These calculated values have been blurred a little, so none is exact

crystal, symmetry, system, method, remark, result
monoclinic HfO2, P21/c, Sn on Hf's site next to interstitial H, approximate HSE06 hybrid DFT, -, (+/-) transition level above the valence band 4.21 eV
α-quartz SiO2, "P3_221, trigonal", As_Si-S_O, approximate HSE06 hybrid DFT, -, (0/-) acceptor level above the valence band 4.24 eV
w-AlN, -, Zr_Al, approximate HSE06 hybrid DFT, -, (+/0) donor level above the valence band 4.73 eV
monoclinic ZrO2, -, F_O-Ti_Zr, approximate HSE06 hybrid DFT, -, (+/0) donor level above the valence band 3.71 eV
InGaZnO4, "P2/m, monoclinic", "Sn_In-O_i, atomically ordered alloy", approximate HSE06 hybrid DFT, Sn_In–O_i(-1) is lower with its parts further apart, (+/-) transition level above the valence band 2.22 eV
zinc-blende SiGe, F-43m, "Ge vacancy, an ordered alloy", approximate HSE06 hybrid DFT, v_Ge(0) can rearrange into a lower defect; v_Ge(-1) can rearrange into a lower defect, (0/-) acceptor level above the valence band 0.96 eV
cubic GaAs, -, As_Ga-In_Ga, approximate HSE06 hybrid DFT, -, (+/0) donor level above the valence band 1.12 eV
alpha-Al2O3, "R-3c, rhombohedral", C_O-Hf_Al, approximate HSE06 hybrid DFT, C_O–Hf_Al(+7) may not be converged; C_O–Hf_Al(+5) may not be converged; the host may rearrange around C_O–Hf_Al(+5); the host may rearrange around C_O–Hf_Al(+7), (7+/5+) transition level above the valence band 1.01 eV
C-type Y2O3, -, Ge_Y-H_i, approximate HSE06 hybrid DFT, -, (0/2-) transition level above the valence band 4.08 eV
c-BN, -, C_B-V_N, approximate HSE06 hybrid DFT, C_B–v_N can rearrange into a lower defect, (+/0) donor level above the valence band 4.29 eV
ordered Hf0.5Zr0.5O2, "Pc, monoclinic", "C_O-C_O, atomically ordered alloy", approximate HSE06 hybrid DFT, a level of C_O–C_O may be missing, (0/2-) transition level above the valence band 3.97 eV
4H-SiC, "P6_3mc, hexagonal", Mg_Si-Sc_Si, approximate HSE06 hybrid DFT, -, (-/2-) double acceptor level above the valence band 0.84 eV